triclinic DyMoO4F (P-1); ML-r²SCAN shifted to the HSE06 gap; Abbe number (ν_d): 35
monoclinic O6H4CdN4S2 (P21/m); ML-r²SCAN+rVV10 shifted to the HSE06 gap; Abbe number (ν_d): 50
triclinic Ca4Bi3F17 (P1); ML-r²SCAN shifted to the HSE06 gap+SOC; Abbe number (ν_d): 43
Tb3Si2O6Br5 (C2/m); ML-r²SCAN shifted to the HSE06 gap; Abbe number (ν_d): 38
monoclinic Ba3PdSc10O20 (C2/m); ML-r²SCAN shifted to the HSE06 gap; Abbe number (ν_d): 28
triclinic Cs2(HF2)2F (P-1); ML-r²SCAN shifted to the HSE06 gap; Abbe number (ν_d): 50
orthorhombic SrSe2O5 (Pbcn); ML-r²SCAN shifted to the HSE06 gap; Abbe number (ν_d): 33
tetragonal Ni2CrF6 (P42/mnm); ML-r²SCAN+U shifted to the HSE06 gap; Abbe number (ν_d): 58
tetragonal C8H5AgO4 (P-4m2); ML-r²SCAN+rVV10 shifted to the HSE06 gap; Abbe number (ν_d): 24
monoclinic Cs2Cr4O13 (Pc); ML-r²SCAN shifted to the HSE06 gap; Abbe number (ν_d): 14
C16H16BrNO (P21); ML-r²SCAN shifted to the HSE06 gap; Abbe number (ν_d): 22
triclinic Co4H10N16O8 (P-1); ML-r²SCAN+rVV10 shifted to the HSE06 gap; Abbe number (ν_d): 22
AgBiTa4O12 (P21); ML-r²SCAN shifted to the HSE06 gap; Abbe number (ν_d): 26
Sr6PbO8 (Fm-3m); ML-r²SCAN shifted to the HSE06 gap; Abbe number (ν_d): 20
triclinic AlH5C6SCl2 (P-1); ML-r²SCAN+rVV10 shifted to the HSE06 gap; Abbe number (ν_d): 28
SrLa4Al4TiO15 (Pmma); ML-r²SCAN shifted to the HSE06 gap; Abbe number (ν_d): 36
orthorhombic KNaLa3SiF15 (Pmmm); ML-r²SCAN shifted to the HSE06 gap; Abbe number (ν_d): 101
C9H10Ru3O9B (P-1); ML-r²SCAN+rVV10 shifted to the HSE06 gap; Abbe number (ν_d): 12
cubic Cs2RbYbF6 (Fm-3m); ML-r²SCAN shifted to the HSE06 gap; Abbe number (ν_d): 130
AcIrF7 (P2/m); ML-r²SCAN shifted to the HSE06 gap; Abbe number (ν_d): 27
rhombohedral Gd3RhO6 (R-3); ML-r²SCAN shifted to the HSE06 gap; Abbe number (ν_d): 25
trigonal Cs2Pt(ORb)6 (P-3); ML-r²SCAN+rVV10 shifted to the HSE06 gap; Abbe number (ν_d): 13
monoclinic C3H8O6Si2Zn (P21/c); ML-r²SCAN+rVV10 shifted to the HSE06 gap; Abbe number (ν_d): 73
Sr2InAsO6 (P21/c); ML-r²SCAN shifted to the HSE06 gap; Abbe number (ν_d): 29
orthorhombic CaLaGaO4 (P212121); ML-r²SCAN shifted to the HSE06 gap; Abbe number (ν_d): 42
monoclinic C3H16N2O8V2 (C2/c); ML-r²SCAN+rVV10 shifted to the HSE06 gap; Abbe number (ν_d): 33
trigonal ordered Cs1.5Rb0.5SeO4 (P-3m1); ML-r²SCAN shifted to the HSE06 gap; Abbe number (ν_d): 57
rhombohedral Fr21Rb3Si8O24F8 (R-3c); ML-r²SCAN shifted to the HSE06 gap; Abbe number (ν_d): 50
triclinic BaW2O7 (P-1); ML-r²SCAN shifted to the HSE06 gap; Abbe number (ν_d): 25
monoclinic C14H14ClNO5 (P21); ML-r²SCAN+rVV10 shifted to the HSE06 gap; Abbe number (ν_d): 24
AgPdBr4 (C2/c); ML-r²SCAN+rVV10 shifted to the HSE06 gap; Abbe number (ν_d): 5.5
Rb2CsTl2Cl9 (Fmmm); ML-r²SCAN shifted to the HSE06 gap+SOC; Abbe number (ν_d): 14